Machine-learning estimates, not calculations

1. α-GaN, Ca on Ga's site next to Re on Ga's site: ML-predicted HSE06 fixed-charge binding energy for Ca_Ga(-1) + Re_Ga(+2) → Ca_Ga–Re_Ga(+1) 1.17 eV
2. monoclinic HfO2, Mg on the Hf site paired with an extra, interstitial Fe atom: surrogate HSE06 binding energy with the Fermi level at the conduction band's bottom 0.17 eV